rhombohedral Rb2Cd(TeO3)2 (R-3m, rhombohedral) by ML-r2SCAN + spin-orbit coupling => r2SCAN gap with the coupling 4.02 eV
trigonal Ni2SnBr6 (P-31c, trigonal) by ML-r2SCAN + spin-orbit coupling => r2SCAN gap with the coupling 1.59 eV
Rb2Ge2S5 (C2/c) by ML-r2SCAN + spin-orbit coupling => r2SCAN gap with the coupling 2.90 eV
rhombohedral Th3PN3 (R-3, rhombohedral) by ML-r2SCAN + spin-orbit coupling => r2SCAN gap with the coupling 0.81 eV
cubic Mg6Sb2PN (Fm-3m, cubic) by ML-r2SCAN + spin-orbit coupling => r2SCAN gap with the coupling 0.97 eV
monoclinic PH19C18O6 (Cm, monoclinic) by ML-r2SCAN + spin-orbit coupling => r2SCAN gap with the coupling 3.61 eV
monoclinic NaSbBr4 (P2/m, monoclinic) by ML-r2SCAN + spin-orbit coupling => r2SCAN gap with the coupling 2.06 eV
Ca3Sm6Y2Cu2H32 (R-3) by ML-r2SCAN + spin-orbit coupling (remark: 4f levels left out) => r2SCAN gap with the coupling 1.28 eV